ML-DFT-r2SCAN predicts that Ti₃Mo₅C₃ in P4/mmm, no. 123 (remark: without LO-TO splitting) has a highest Γ-point phonon frequency of 696 cm⁻¹.

ML-DFT-HSE06 predicts that a B atom occupying a Ge lattice site in Ge₅Si₁₁ in P1, no. 1 (remark: further charges may be stable) has a (0/−) acceptor level above the valence band of 0.02 eV.

ML-GW (G0W0 from r²SCAN) gives RhAsSe in P213 a predicted band gap E_g of 1.42 eV.

ML-DFT-r2SCAN gives Bi3GaTe6 in P-6 a predicted band gap E_g of 0.61 eV.

ML-DFT-r2SCAN gives amorphous Ge₀.₂₇Te₀.₂₂Se₀.₅₁ (remark: a learned potential made the glass) a total dielectric constant (electronic + ionic) of 11.1.

ML-DFT-r2SCAN gives the (100) surface of PAs in C2/c a surface energy per unit area of 0.07 J/m2.

ML-r²SCAN on a learned potential's paths gives Oᵢ migration in Nb₃Si₂WO₁₂ in F4̄3m, no. 216 (path: the easiest) a migration energy barrier of 0.83 eV.

ML-r²SCAN+rVV10 predicts that Ca₂BrClF₂ in P4mm, no. 99 (remark: without LO-TO splitting) has a highest Γ-point phonon frequency of 356 cm⁻¹.

ML-DFT-r2SCAN gives Li2Sn2S3 in P-3m1 an ion-clamped dielectric constant (r²SCAN) of 9.6.

ML-r²SCAN+rVV10 predicts that monolayer InSe contacted by Ru(101̄1) has an unrelaxed separation energy per unit area of 3.56 J/m2.

ML-r²SCAN+rVV10 gives P6/mmm SrPd5(10-10) on Pmc21 AlInN2(100) [wurtzite (11-20)], fit 3 (remark: this method failed a lab check) an interface separation energy of 2.28 J/m2.

ML-DFT-PBEsol predicts that Pr2AlZn2Co5B7 in Pmm2 has a ΔH_f of -0.46 eV/atom.